ML estimates for known or invented materials:

| formula | symmetry | case | method | energy to exchange two nearby atoms [eV] |
|---|---|---|---|---|
| SrSn3 | R-3m | Sn and Sr on each other's sites, charge: 0 | ML-DFT (r2SCAN) | 1.39 |